pyrochlore Hf$_{2}$O$_{7}$Sm$_{2}$, oxygen vacancy defect / ML-r2SCAN with HSE06 band edges (remark: further charges may be stable; 4f levels left out) / transition level above valence band (+1/0): 4.18 eV
orthorhombic CdCu$_{2}$S$_{2}$SiTe$_{2}$ in Fmm2, substitutional magnesium impurity at the copper site / ML-DFT-HSE06 (remark: further charges may be stable) / transition level above valence band (+1/0): 1.15 eV
tetragonal Ag$_{2}$BeSe$_{4}$Sn in I$\bar{4}$, substitutional neodymium impurity at the silver site / ML-r2SCAN+rVV10 with HSE06 band edges (remark: further charges may be stable; 4f levels left out) / transition level above valence band (+1/0): 1.13 eV
LiTiVO4 in Cmcm, Cl on O's site / ML-r2SCAN with HSE06 band edges (remark: further charges may be stable) / transition level above valence band (+1/0): 1.98 eV
monoclinic GeLuRbS$_{3}$ in P2$_{1}$/m, hydrogen at an interstitial site / ML-r2SCAN+rVV10 with HSE06 band edges (remark: further charges may be stable) / transition level above valence band (+1/0): 0.99 eV
monoclinic rubidium fluorosulfite (RbSO2F) in P21/m, #11, O-site N (N(O)) / ML-DFT-HSE06 (remark: further charges may be stable) / transition level above valence band (+1/0): 1.33 eV
rhombohedral Se$_{2}$Te in R$\bar{3}$m, lithium at an interstitial site / ML-r2SCAN+rVV10 with HSE06 band edges (remark: further charges may be stable) / transition level above valence band (+1/0): 0.38 eV
orthorhombic Ba$_{4}$InRh$_{3}$S$_{13}$Sn$_{3}$ in Pnn2, substitutional antimony impurity at the tin site / ML-r2SCAN+rVV10 with HSE06 band edges (remark: further charges may be stable) / transition level above valence band (+1/0): 1.24 eV
cubic potassium antimonide (K$_{3}$Sb) in Fm$\bar{3}$m, substitutional carbon impurity at the antimony site / ML-DFT-HSE06 (remark: further charges may be stable) / transition level above valence band (+1/0): 0.89 eV
orthorhombic strontium hydroxide bromide (Sr(OH)Br) in Pnma, bromine vacancy defect / ML-DD-RSH-CAM (remark: further charges may be stable) / transition level above valence band (+1/0): 5.98 eV
cubic BeCd$_{3}$Se$_{4}$ in P$\bar{4}$3m, substitutional fluorine impurity at the selenium site / ML-DFT-HSE06 (remark: further charges may be stable) / transition level above valence band (+1/0): 1.72 eV
triclinic P$_{10}$Si$_{7}$Sr in P1, substitutional carbon impurity at the phosphorus site / ML-r2SCAN with HSE06 band edges (remark: further charges may be stable) / transition level above valence band (+1/0): 0.08 eV
orthorhombic barium yttrium oxide (BaY$_{2}$O$_{4}$) in Pnma, oxygen vacancy defect / ML-r2SCAN with HSE06 band edges (remark: further charges may be stable) / transition level above valence band (+1/0): 4.27 eV
tetragonal yttrium arsenate (YAsO$_{4}$) in I4$_{1}$/amd, substitutional zirconium impurity at the yttrium site / ML-DFT-HSE06 (remark: further charges may be stable) / transition level above valence band (+1/0): 4.76 eV
orthorhombic Bi$_{2}$MgSr$_{2}$ in Cmc2$_{1}$, substitutional lithium impurity at the magnesium site / ML-DFT-HSE06 (remark: further charges may be stable) / transition level above valence band (+1/0): 0.01 eV
Y8Zr3Ti3O24 in P-1, interstitial Y / ML-DFT-HSE06 (remark: further charges may be stable) / transition level above valence band (+1/0): 4.15 eV